Machine-learning estimates, not calculations

Q: What does ML-estimated HSE06 give for one K atom in an interstitial position as a nearest neighbour of one Sr atom in place of a host Hf atom in monoclinic HfO2 in P21/c (remark: shallow levels aren't counted)?
A: The E(+2/+1) − E_VBM is 0.31 eV.

Q: What does surrogate HSE06 give for B on Si's site next to Br on O's site in α-quartz SiO2 in P3221 (remark: shallow levels aren't counted)?
A: The transition level for +1/0 relative to the VBM is 0.71 eV.